Estimates, from a fitted model

Columns: ML-estimated Debye temperature [kelvins]; ML-estimated point of fusion [K]; ML-estimated thermal conductivity [W/(m K)]; ML-estimated ΔH_f [eV/atom]; ML-estimated bulk modulus B [GPa]
NbMoC is 530 2751 44.4 -0.43 270
HoNbVHfZr is 190 1573 12.6 -0.07 86
Nb0.42Mn2.58 is 420 1546 10.3 -0.10 127
K0.045Na0.255TaO2 is 410 2113 4.42 -2.76 186
HoAgPb is 230 1453 2.10 -0.45 69
Eu5Co6Si7 is 300 1536 8.3 -0.64 86
Ba0.67Sr0.33Pb3 is 130 987 10.6 -0.45 34.3
CaZr6 is 280 1623 15.0 -0.03 74
Ta0.5Ag0.5 is 270 1789 41.5 0.16 164
LaAu4In2 is 170 1187 14.6 -0.53 96
H12C4Se2O3 is 270 362 1.69 -0.36 12.7
Nb2NSi is 500 2205 30.9 -0.87 231
NaGdSb2 is 200 1333 8.9 -0.88 39.5
V0.86Ta0.14 [#229] is 330 2109 27.5 -0.05 158
Ge2Rb [#74] is 200 883 3.42 -0.22 25.9
Tm2FeGa4Si2 is 340 1305 14.1 -0.56 100
Nb0.27Ta0.73 is 250 2943 51 -0.04 187
SrNi2Sb2 [#129] is 230 1445 20.5 -0.59 67
LiBrO3 [#198] is 330 574 1.43 -0.73 30.7
Nb2SnN is 340 1965 22.7 -0.72 188
SrRu0.05Fe4.95Bi4 is 200 1211 4.61 -0.05 57
Ni0.51Co0.34V2Se4 is 270 1299 2.01 -0.77 81
Li6SiSb is 420 1161 8.0 -0.44 28.8
RbTbZnTe3 is 160 1357 0.89 -1.23 22.3